Surrogate-model predictions

Crystal & Theory & Remark & Result \\
\hline
K(110) in contact with anti-anatase-structured Mo$_{2}$N(100) & ML-predicted r²SCAN+rVV10 & this method has passed no lab check, and failed one on pairs that react & ideal work of separation (W$_{sep}$) 0.92 J m-2 \\
Fm-3m Au(111) on P-3m1 Ti2O(0001) & ML-predicted r²SCAN+rVV10 & - & separation work 4.65 J m-2 \\
fluorite-type NiSi$_{2}$(111)/orthorhombic Si$_{2}$N$_{2}$O(010) stack & ML-predicted r²SCAN+rVV10 & this method failed a lab check: work of separation & separation work 1.8 J m-2 \\
cubic Ir$_{3}$Ge$_{7}$(110)/hexagonal Sr(0001) stack & ML-predicted r²SCAN+rVV10 & - & separation work 2.26 J m-2 \\
4H SiC(0001)A/cuprite Cu$_{2}$O(111) stack & ML-predicted r²SCAN+rVV10 & - & separation work 2.83 J m-2 \\
oP$_{10}$-CrB$_{4}$(100)/cubic YMg(110) stack & ML-predicted r²SCAN+rVV10 & - & separation work 4.13 J m-2 \\
cubic Nb$_{3}$Sn(110)/cubic CeO$_{2}$(110) stack & ML-predicted r²SCAN+rVV10 & this method failed a lab check: work of separation & separation work 3.09 J m-2 \\
tetragonal CuAu(110)/hcp Lu(0001) stack & ML-predicted r²SCAN+rVV10 & - & separation work 3.63 J m-2 \\
tetragonal MoO$_{2}$(100)/hexagonal Dy(10$\bar{1}$1) stack & ML-predicted r²SCAN+rVV10 & - & separation work 4.04 J m-2 \\
Cu(111) in contact with FeB-structured TiB(101) & ML-predicted r²SCAN+rVV10 & this method has passed no lab check, and failed one on pairs that react & ideal work of separation (W$_{sep}$) 3.07 J m-2 \\
Fm-3m Pd(111) on R-3c Ni3C(01-12) & ML-predicted r²SCAN+rVV10 & - & separation work 3.96 J m-2 \\
fcc Rh(111)/monoclinic MgV$_{2}$O$_{6}$(10$\bar{1}$) stack & ML-predicted r²SCAN+rVV10 & this method failed a lab check: work of separation & separation work 1.22 J m-2 \\
Fm-3m Co(100) on C2/m Hf2Te(100) & ML-predicted r²SCAN+rVV10 & - & separation work 2.97 J m-2 \\
Cu(111) in contact with rutile-structured SnO$_{2}$(100) & ML-predicted r²SCAN+rVV10 & this method failed a lab check: a work of adhesion's change between two substrates & ideal work of separation (W$_{sep}$) 1.29 J m-2 \\
cubic VN(100)/cubic SrTl(100) stack & ML-predicted r²SCAN+rVV10 & - & separation work 1.36 J m-2 \\
Chevrel-phase Mo$_{3}$Te$_{4}$(10$\bar{1}$1)/rhombohedral AlF$_{3}$(01$\bar{1}$2) stack & ML-predicted r²SCAN+rVV10 & this method failed a lab check: work of separation & separation work 0.42 J m-2 \\
fcc Pd(110)/trigonal SiTe$_{2}$(0001) stack & ML-predicted r²SCAN+rVV10 & - & separation work 2.45 J m-2 \\
cubic LaPb$_{3}$(111)/rhombohedral Ba$_{2}$BiSbO$_{6}$(0001) stack & ML-predicted r²SCAN+rVV10 & this method failed a lab check: work of separation & separation work 1.13 J m-2 \\
hcp Os(0001)/C15 YRh$_{2}$(110) stack & ML-predicted r²SCAN+rVV10 & - & separation work 4.06 J m-2 \\
Mg(0001) on Al-ended Ta2AlC(0001) (211 MAX structure) & ML-predicted r²SCAN+rVV10 & this method has passed no lab check, and failed one on pairs that react & ideal work of separation (W$_{sep}$) 1.81 J m-2 \\
hexagonal Be(10$\bar{1}$1)/β-TeO$_{3}$(11$\bar{2}$0) stack & ML-predicted r²SCAN+rVV10 & this method failed a lab check: work of separation & separation work 6.12 J m-2 \\
monoclinic HfTe$_{3}$(001)/hexagonal V$_{2}$AlC(0001) stack & ML-predicted r²SCAN+rVV10 & - & separation work 2.15 J m-2 \\
layered LiNbO$_{2}$(0001)/tetragonal Sr$_{4}$P$_{2}$O(001) stack & ML-predicted r²SCAN+rVV10 & - & separation work 1.33 J m-2 \\
Pm-3m Pd3Sn(100) on Pm-3m CoAl(110) & ML-predicted r²SCAN+rVV10 & - & separation work 3.9 J m-2 \\